Output of a DFT surrogate for materials that may not exist:

When monoclinic CsSr4YAs4 in C2/m is calculated with ML-vdW-DF3-opt2, the predicted band gap is 0.65 eV.
We ran ML-DFT-r2SCAN on cubic VCa4 in Im-3m and found that its predicted band gap is 0.00 eV.